Machine-learning estimates, not calculations

We ran estimated r²SCAN+rVV10 on R3m RbIO3(11-20) deposited on Pm-3m K3AuO(110) and found that its work of separation is 0.42 J/m².